potassium in silver at 700 K was studied in ML-r2SCAN meta-GGA, where its free energy of grain boundary segregation equals -0.8 eV.
Y dissolved in Co (hcp) at 850 K was studied in ML-r2SCAN meta-GGA, where its free energy of grain boundary segregation equals -1.3 eV.
Within ML-r2SCAN meta-GGA, iodine in iridium at 400 K is found to have a free energy of grain boundary segregation of -1.8 eV.
Within ML-r2SCAN meta-GGA, Pd dissolved in Co (hcp) at 900 K is found to have a free energy of grain boundary segregation of -0.3 eV.